Estimates, from a fitted model

Columns: ML-estimated elastic constant C12 [gigapascals]; ML-estimated Debye temperature [K]; ML-estimated thermal conductivity [W/(m K)]; ML-estimated formation enthalpy [eV atom⁻¹]; ML-estimated bulk modulus [GPa]
Be₂PbO₄ is 106, 477, 7.4, -2.15, 164
Ag₀.₉₉Au₀.₀₁ is 92, 224, 420, 0.00, 104
Mg₂Ga₂Se₅ is 35.5, 235, 3.0, -1.08, 41.3
Sb₀.₇Bi₀.₃AlO₂.₀₆ is 96, 397, 36, -2.24, 123
ErVS₄ is 25.7, 265, 2.2, -1.41, 60
CaCd(CO₃)₂ (No. 148) is 78, 443, 3.7, -2.03, 91
Sr₄As₂S is 13.8, 254, 1.2, -1.57, 44.3
Rh₀.₉₆Pd₀.₀₄ is 186, 472, 120, 0.02, 263
HoZr is 40.7, 213, 15, -0.08, 58
Zn0.703Co0.037Fe0.18Mg0.08Al2O4 is 169, 749, 7.4, -3.05, 211
GaC₂ is 89, 388, 42, 0.35, 74
Ni₀.₄₉Br₀.₅₁ is 30.0, 176, 11, -0.48, 26.5
Co₃Al₂Ge₃O₁₂ is 131, 624, 4.4, -2.18, 185
Sm₀.₄Tb₀.₆ is 26.6, 160, 7.0, -0.05, 39.2
Rb₂Mn₃In₆Cu₆ is 37.1, 213, 13, -0.08, 51
Ba2MnGe4Nd2O14 is 71, 355, 1.7, -2.66, 97
Mn₃MgNb₂O₉ is 121, 501, 2.5, -2.64, 153
B₁.₀₅₆Si₀.₀₄₄Rh is 209, 523, 30, -0.44, 272
CsNiH3 is 13.6, 188, 9, -0.20, 18.6
BaV₂Au₅ is 74, 181, 3.5, -0.29, 97
Ta₀.₇₈₅Co₀.₂₁₅ is 159, 264, 19, -0.11, 209
Sc₂Pt₂O₇ (No. 227) is 167, 480, 9, -2.15, 235
BPt₂ is 224, 255, 42, -0.21, 251
Mn0.729Mg1.701Fe0.47Ca0.12Al1.98Si3O12 is 116, 769, 4.4, -3.10, 183